Estimates for ideal, clean interfaces

* P6/mmm YCu5(0001) on Pm-3m SrHg(111): ML-estimated r²SCAN+rVV10 work of interfacial separation 2.02 J/m²
* Nb₅Ge₃(110) with a DyH₂(110) overlayer: ML-estimated r²SCAN+rVV10 work of interfacial separation 2.33 J/m²
* Im-3 IrAs3(110) on Pm-3m RbCaF3(110): ML-estimated r²SCAN+rVV10 work of interfacial separation 0.61 J/m²
* Ti(101̄0) with a Nb₃Si₂(111) overlayer: ML-estimated r²SCAN+rVV10 work of interfacial separation 4.68 J/m²
* triclinic HfZrO₄(101) [baddeleyite (-101)] with a SiTe₂(101̄0) overlayer: ML-estimated r²SCAN+rVV10 (remark: this method failed a lab check: work of separation) work of interfacial separation 0.45 J/m²
* Sr₃Sn₂O₇(100) with a TiCoSb(100) overlayer: ML-estimated r²SCAN+rVV10 work of interfacial separation 1.4 J/m²
* YAg(111) with a Pt₅Se₄(001) overlayer: ML-estimated r²SCAN+rVV10 work of interfacial separation 2.84 J/m²
* SnTe(100) with a V₃Sn(100) overlayer: ML-estimated r²SCAN+rVV10 (remark: this method failed a lab check: work of separation) work of interfacial separation 1.85 J/m²
* P-31m Ta2N(10-10) on Pm-3m Sr3SnO(110): ML-estimated r²SCAN+rVV10 work of interfacial separation 1.64 J/m²
* MgTiO₃(011̄2) with a KLaO₂(101̄4) overlayer: ML-estimated r²SCAN+rVV10 work of interfacial separation 1.86 J/m²
* ScTaO₄(010) with a TaSi₂(101̄1) overlayer: ML-estimated r²SCAN+rVV10 (remark: this method failed a lab check: work of separation) work of interfacial separation 1.17 J/m²
* t-ZrO₂(100) with a ScGe₂(010) overlayer: ML-estimated r²SCAN+rVV10 (remark: this method failed a lab check: work of separation) work of interfacial separation 1.56 J/m²
* NdB₆(111) with a CuS(0001) overlayer: ML-estimated r²SCAN+rVV10 work of interfacial separation 1.34 J/m²
* CrSb(0001) with a Zr(101̄0) overlayer: ML-estimated r²SCAN+rVV10 work of interfacial separation 3 J/m²
* ilmenite-type CaSnO₃(101̄4) with a Bi₂SiO₅(110) overlayer: ML-estimated r²SCAN+rVV10 work of interfacial separation 1.15 J/m²
* Hf₃AlN(021) with a PdAs₂(100) overlayer: ML-estimated r²SCAN+rVV10 work of interfacial separation 3.24 J/m²
* Ni₃Sn₄(201̄) with a Gd₂BiO₂(101) overlayer: ML-estimated r²SCAN+rVV10 work of interfacial separation 1.61 J/m²
* Ba₂ZnAs₂(010) with a NiSi(001) overlayer: ML-estimated r²SCAN+rVV10 (remark: this method failed a lab check: work of separation) work of interfacial separation 1.27 J/m²
* Na₂Se(111) with a Sc₂S₃(001) overlayer: ML-estimated r²SCAN+rVV10 work of interfacial separation 0.49 J/m²
* Ba₂ZnSb₂(011) with a Ti₅Si₃(101̄1) overlayer: ML-estimated r²SCAN+rVV10 (remark: this method failed a lab check: work of separation) work of interfacial separation 1.99 J/m²
* Sm₂O₂S(0001) with a Pb(100) overlayer: ML-estimated r²SCAN+rVV10 (remark: this method failed a lab check: work of separation) work of interfacial separation 0.47 J/m²
* Cu₂S(101) with a SnO(001) overlayer: ML-estimated r²SCAN+rVV10 work of interfacial separation 0.64 J/m²
* NdSF(001) with a GaP(100) overlayer: ML-estimated r²SCAN+rVV10 work of interfacial separation 1.02 J/m²
* Pd(111)–C40-structured NbSi₂(112̄1) interface: ML-estimated r²SCAN+rVV10 (remark: this method has passed no lab check, and failed one on pairs that react) work of separation (WoS) 4.55 J/m²
* tetragonal GeO₂(101) with a TiB₂(0001) overlayer: ML-estimated r²SCAN+rVV10 (remark: this method failed a lab check: work of separation) work of interfacial separation 5.58 J/m²
* KInTe₂(110) with an InP(110) overlayer: ML-estimated r²SCAN+rVV10 work of interfacial separation 0.85 J/m²
* RuB₂(110) with a SrMg(100) overlayer: ML-estimated r²SCAN+rVV10 work of interfacial separation 2.52 J/m²
* TiRu(110) with a Pd₃B(001) overlayer: ML-estimated r²SCAN+rVV10 work of interfacial separation 4.18 J/m²
* P6/mmm YCo5(0001) on R-3m MgAl2Se4(0001): ML-estimated r²SCAN+rVV10 (remark: this method failed a lab check: work of separation) work of interfacial separation 0.96 J/m²
* NiPS₃(001) with an Ag(110) overlayer: ML-estimated r²SCAN+rVV10 (remark: this method failed a lab check: work of separation) work of interfacial separation 0.82 J/m²
* LaPt₂(111) with a WTe₂(001) overlayer: ML-estimated r²SCAN+rVV10 work of interfacial separation 1.47 J/m²
* Pd₄S(100) with a LaCu₂(101̄1) overlayer: ML-estimated r²SCAN+rVV10 work of interfacial separation 3.31 J/m²